ML estimates for materials that may not exist (not first-principles results).

| Formula | Space group | System | Method | Remark | Result |
|---|---|---|---|---|---|
| PtGa2 on top of 6H-SiC(0001) | - | - | ML-r2SCAN | - | interface energy 1.6 J/m² |
| MgPoO4 | C2/m | - | ML-r2SCAN+U | - | hole mass 3 m_e |
| glassy Zr-Ti-O (cation ratio Zr:Ti = 93:7) | - | - | ML-r2SCAN+rVV10 | a learned potential made the glass | density 5.4 g/cm³ |
| GdLa2O3 | P-3m1 | (0001) facet | ML-r2SCAN+rVV10 | - | work function 3.3 eV |
| V3Ni2O9 | C2/c | - | ML-r2SCAN+U and HSE06 | - | static permittivity 10 |
| AgCuLa6S10 | Pnma | - | ML-r2SCAN | without LO-TO splitting | top optical phonon 330 cm⁻¹ |
| Y4CCu | Imma | (101) facet | ML-r2SCAN | - | surface energy 1.1 J/m² |
| CaCoRhAs2 | P4/nmm | - | ML-r2SCAN | - | shear modulus 54 GPa |
| largely disordered SrTa/a-ZrO2, interfacial oxygen 2 nm⁻² | - | - | ML-r2SCAN | a learned potential made the glass | unrelaxed work of separation 3.8 J/m² |
| Xe(111) [Fm-3m] on AlAs(110) [F-43m] | - | - | ML-r2SCAN+rVV10 | this method failed a lab check | work of separation 0.1 J/m² |
| Lu2Cd9Ga12Si2O34 | P212121 | (001) surface, from the bulk band edges | ML-HSE06 | - | ionization potential 7.7 eV |
| Cd(0001) on KBr(001) (rock salt structure) | - | - | ML-r2SCAN+rVV10 with HSE06 band edges | - | electron barrier 2.4 eV |
| Sb(0001) on LaOCl(001) (matlockite structure) | - | - | ML-r2SCAN+rVV10 | this method failed a lab check | work of separation 0.2 J/m² |
| ZnPd4Ag5 | P4/mmm | - | ML-r2SCAN | - | shear modulus 40 GPa |
| Rh2CoF11 | Iba2 | - | ML-r2SCAN+U | - | predicted band gap 0.0 eV |
| NiGe7Bi7Sb7O44 | P-1 | (001) facet | ML-r2SCAN | - | ionization potential 6.0 eV |